According to ML-r2SCAN+rVV10, (SiO2)0.52(ZrO2)0.48 glass (remark: a learned potential made the glass) has a mass density ρ_m of 3.69 g/cm^3. At the ML model of the study of adsorption in HSE06 (starting from r2SCAN's structures) level, the orthorhombic PtGdB4(211) surface [#55] shows a HSE06 ΔE_ads(O) of -1.93 eV. At the ML-HSE06 level, Nd replacing Ca in rhombohedral CaCdSe2 [#160] (remark: further charges may be stable; 4f levels left out) shows an acceptor ionization energy (0/−) of 2.56 eV. According to ML-r2SCAN+U+rVV10, the monoclinic MnAgO2(111) surface [#14] has an ionization potential of 5.36 eV. According to ML-HSE06, Si13As24Te63 glass (at.%) (remark: a learned potential made the glass) has an estimated E_gap (excl. tail states) of 1.47 eV. At the ML-r2SCAN with HSE06's shift level, Ag22Ge28Te29Se21 glass (at.%) (remark: a learned potential made the glass; this method failed a lab check) shows an estimated Tauc band gap of 0.50 eV. According to ML-r2SCAN+rVV10, Ag25As28Se47 glass (at.%) (remark: a learned potential made the glass) has a modulus of elasticity in tension of 28.8 GPa. According to ML-r2SCAN with HSE06 band edges, the Si(111)–CaPb3 interface, with Ag segregated at the interface (remark: this method failed a lab check) has a Schottky barrier to the conduction band of 0.50 eV.